At the ML-r²SCAN level, ZrSc7TaAu3 in P42/mmc shows a bulk modulus K of 92 GPa.
According to ML-r2SCAN+rVV10, C$_7$H$_7$ClO$_2$S in #11 has a rigidity modulus of 5.4 GPa.
According to an ML model of a dielectric-dependent hybrid with spin–orbit coupling, β-Al1.25In0.25Ga0.5O3/β-AlIn0.5Ga0.5O3 on β-Al1.25In0.5Ga0.25O3(−201) (remark: this method failed a lab check) has a conduction band offset ΔE$_c$ (positive if lower in β-Al$_{1.25}$In$_{0.25}$Ga$_{0.5}$O$_3$) of -0.40 eV.
According to ML-r²SCAN, Zn(OH)F in #63 has a static dielectric constant of 8.0.
At the ML-r²SCAN level, Ac4P2Br3 in P-3m1 shows a r2SCAN plasma frequency of 2.43 eV.
According to ML-r2SCAN+rVV10, CdCl$_2$ in #166 (temperature: 300) has a κ$_L$ (avg., isotopically pure, 300 K, r2SCAN-BTE) of 2.86 W/(m·K).
At the ML-r2SCAN+rVV10 level, Sb (0001)/YVO$_4$ (110) (remark: this method failed a lab check) shows a work of separation of 0.26 J/m^2.
According to ML-r2SCAN+rVV10, amorphous zinc zirconium hafnium oxide (Zn$_{0.43}$Zr$_{0.32}$Hf$_{0.25}$O$_{1.57}$) (remark: a learned potential made the glass) has an E of 121 GPa.
At the ML-HSE06 with spin–orbit coupling level, a Hg$_x$Zn$_{1-x}$Te (x = 0.6875)/Zn$_x$Cd$_{1-x}$Te (x = 0.4375) heterostructure, coherently strained to (001)-oriented Zn$_{0.125}$Cd$_{0.875}$Te (remark: this method failed a lab check) shows a conduction band offset ΔE$_c$ (positive if lower in Hg$_{0.6875}$Zn$_{0.3125}$Te) of 0.86 eV.
According to ML-r2SCAN+rVV10, VTiS in R-3m has a predicted band-gap energy of 0.00 eV.
According to ML-r2SCAN+rVV10, BaAgTeCl in P4/nmm has a m$_e$* of 0.36 m_0.
According to ML-r2SCAN+rVV10 with HSE06 band edges, Nb(110) on CaSnO3(001) (orthorhombic perovskite structure) has an n-type Schottky barrier of 0.11 eV.